| crystal | functional | specific interfacial energy [J/m2] |
|---|---|---|
| TaPt3 on AlGaN2(000-1) | ML-r2SCAN meta-GGA | 2.08 |
| TiCr<sub>2</sub> on ZnS(110) | ML-r2SCAN meta-GGA | 0.30 |